Calculated results with some random noise added

approximate HSE06 run on α-Al2O3, F substituting for O directly beside substitutional F on the O site finished: binding energy, neutral complex from neutral partners = 2.58 eV
approximate HSE06 run on bulk hexagonal BN, nearest-neighbour pair of Be on the B sublattice and the Mg-on-B substitution (remark: Be_B–Mg_B(-1) has rearranged away from the named sites) finished: binding energy (attraction positive) for Be_B(-1) + Mg_B(0) → Be_B–Mg_B(-1) = 0.3 eV
approximate HSE06 run on β-Ga2O3, nearest-neighbor pair of substitutional Zn on the Ga sublattice and Hf on the Ga site finished: neutral binding energy = 3.61 eV
approximate HSE06 run on monoclinic ZrO2, F substituting for O next to one Ti atom in place of a host Zr atom finished: binding energy (attraction positive) for F_O(+1) + Ti_Zr(-1) → F_O–Ti_Zr(0) = 0.92 eV
approximate HSE06 run on monoclinic HfO2, Ba at a site normally held by Hf and the C-on-O substitution side by side (remark: the host may rearrange around Ba_Hf–C_O(+6); Ba_Hf–C_O(+6) may not be converged; the host may rearrange around Ba_Hf(0); the host may rearrange around C_O(+6); C_O(+6) may not be converged) finished: energy released by the reaction Ba_Hf(0) + C_O(+6) → Ba_Hf–C_O(+6) = 1.82 eV
approximate HSE06 run on α-quartz SiO2, 1NN complex of F at a site normally held by O with C substituting for Si (remark: the host may rearrange around F_O(0)) finished: binding energy (positive if they attract) (C_Si(0) + F_O(0) → C_Si–F_O(0)) = 2.37 eV
approximate HSE06 run on wurtzite GaN, Al_Ga substitution next to C substituting for Ga finished: binding energy for E_F pinned at mid-gap = 0.22 eV
approximate HSE06 run on 4H-SiC, N at an interstitial site in the first coordination shell of one As atom in place of a host Si atom (remark: N_i can rearrange into a lower defect) finished: charge-neutral pair binding energy = 1.84 eV
approximate HSE06 run on silicon, Se on Si's site next to a vacancy of Si finished: binding energy, neutral complex from neutral partners = 2.71 eV
approximate HSE06 run on rutile GeO2, nearest-neighbour pair of Sb on the Ge sublattice and a vacancy on the O sublattice finished: binding energy in the neutral charge state = 1.75 eV
approximate HSE06 run on A-type La2O3, Al on La's site next to Sr on La's site finished: complex binding energy with E_F at mid-gap = -0.33 eV
approximate HSE06 run on wurtzite AlN, O-on-N substitution in the first coordination shell of a vacancy left by a missing N atom finished: pair binding energy (O_N(+1) + v_N(-1) → O_N–v_N(0)) = 1.4 eV
approximate HSE06 run on bixbyite In2O3 (Ia-3), complex of Al substituting for In and Mg on the In site finished: charge-conserving binding energy for Al_In(0) + Mg_In(0) → Al_In–Mg_In(0) = -0.08 eV
approximate HSE06 run on sinoite (Si2N2O), F atom occupying an O site paired with a V_N vacancy (remark: F_O–v_N(0) can rearrange into a lower defect; F_O–v_N can rearrange into a lower defect; the host may rearrange around F_O(0); v_N(0) can rearrange into a lower defect; v_N can rearrange into a lower defect) finished: binding energy with pair and constituents neutral = 2.84 eV
approximate HSE06 run on crystalline InGaZnO4, with Ga and Zn ordered in rows, first-neighbour pair formed by a vacant Ga site and Sn at a site normally held by Ga (remark: the host may rearrange around Sn_Ga–v_Ga(+1); the host may rearrange around v_Ga(0); v_Ga can rearrange into a lower defect) finished: Fermi-level-dependent binding energy at the valence band's top = 0.51 eV
approximate HSE06 run on Hf0.5Zr0.5O2 in hafnia's polar orthorhombic form, with Hf and Zr in alternate (001) planes, C-on-O substitution as a nearest neighbour of the W_Hf substitutional defect (remark: the host may rearrange around C_O–W_Hf(+8); C_O–W_Hf(+8) may not be converged; the host may rearrange around C_O(+6); C_O(+6) may not be converged) finished: fixed-charge binding energy (q = +8) = -0.63 eV
approximate HSE06 run on diamond (C), complex of an Al atom occupying a C site and a V_C vacancy finished: equilibrium binding energy at mid-gap = 6.43 eV
approximate HSE06 run on wurtzite ZnO, Cl on O's site next to Cu on Zn's site finished: binding energy (Fermi level at the valence band's top) = 0.26 eV
approximate HSE06 run on β-Si3N4, B on Si's site next to Mg on Si's site finished: association energy for B_Si(-1) + Mg_Si(-2) → B_Si–Mg_Si(-3) = -0.89 eV